crystal  symmetry  case  method  remark  result
Al3In3Ga2P8  I-42m  (001) surface, from the bulk band edges  ML-DFT-r2SCAN  -  IP 5.04 eV
tetragonal AlFeAc₂O₆  P4/nbm, #125  -  ML-r2SCAN and HSE06  -  static k value 29.3
Mg(OH)2  Fd-3m  -  ML-DFT-r2SCAN  -  formation enthalpy -1.81 eV per atom
orthorhombic AlSbTe  Pnma, #62  (010) surface  ML-DFT-r2SCAN  -  ΔE_CH₃* (r2SCAN) 0.54 eV
Au(001)/LiGaO₂(010) interface  -  -  ML-r2SCAN+rVV10  this method failed a lab check  separation work 0.96 J/m^2
P21/m ZrTe3(001) on R-3m CdCN2(01-12)  -  -  ML-r2SCAN+rVV10 with HSE06 band edges  this method failed a lab check  n-type Schottky barrier 3.16 eV
tetragonal SnBeK₂Te₄  I-42m, #121  -  ML-r2SCAN+rVV10  -  CBM effective mass 0.35 m0
trigonal ordered MgSe₀.₅S₀.₅  P3m1, #156  (10-11) surface, from the bulk band edges  ML-DFT-HSE06  -  IP 6.82 eV
SrSnAs2  I-42d  -  ML-DFT-r2SCAN  -  mean linear CTE at 300 K 12.3 ppm/K
Li2WS4  Pnma  (110) surface, from the bulk band edges  ML-r2SCAN+rVV10  -  IP 6.70 eV
amorphous Ge20S55Se25  -  -  ML-r2SCAN+rVV10  a learned potential made the glass  mass density ρ_m 2.97 g cm⁻³
monoclinic HgCd₄MgBaS₇  P2, #3  -  ML-r2SCAN and r2SCAN+rVV10  -  static k value 11.7
V(110)/SrMoO₄(001) interface  -  -  ML-r2SCAN+rVV10 with HSE06 band edges  -  n-type Schottky barrier 0.68 eV
crystalline Tc on amorphous Al2O3 with 4.5 O/nm² between them  -  -  ML-DFT-r2SCAN  a learned potential made the glass  unrelaxed W_ad 1.71 J/m^2
AuZn/Si(111) Schottky contact, with As segregated at the interface  -  -  ML-DFT-r2SCAN  -  specific interface energy γ_i 0.52 J/m^2
GaN/In0.1875Al0.8125N on InN(0001)  -  -  ML-HSE06 + SOC  this method failed a lab check  conduction band step from the first layer to the second layer 0.51 eV